Neural-network predictions:

[ML-r²SCAN] UCdSr2O6 (P2_1/c, #14): effective mass of holes = 2.09 mₑ
[ML-r²SCAN+rVV10] KRbWS4 (P21/m): effective mass of holes = 1.47 mₑ
[ML-HSE06 with spin-orbit coupling where it matters, averaged at 300 K, over all directions] Ge2SiAs2 (C2/m, #12): direction-averaged hole mass from HSE06 = 0.32 mₑ
[ML-r²SCAN+rVV10] In3Tl2NaI6 (C2/m, #12): effective mass of holes = 0.43 mₑ
[ML-r²SCAN] Cs4MgCdSn2 (C2/m): effective mass of holes = 1.43 mₑ
[ML-r²SCAN+rVV10] C12H8N2O7Ag (Cc, #9): effective mass of holes = 12.4 mₑ
[ML-r²SCAN] ScAgTeS (P-4m2): effective mass of holes = 0.53 mₑ
[ML-r²SCAN+rVV10] GeH8MgF4NaNO (P2_1/c, #14): effective mass of holes = 6.0 mₑ
[an ML model of a calculation of effective masses (r²SCAN on HSE06's structure, without spin-orbit coupling)] AlIn2GaP4 (P1): average effective mass of holes = 0.53 mₑ
[ML-r²SCAN+rVV10] Ba5Te2At6 (C2/m, #12): effective mass of holes = 2.05 mₑ
[ML-r²SCAN+rVV10] RhBa8P3I4 (R-3m, #166): effective mass of holes = 5.4 mₑ
[ML-r²SCAN+rVV10] GaBiTe3 (P3m1, #156): effective mass of holes = 0.54 mₑ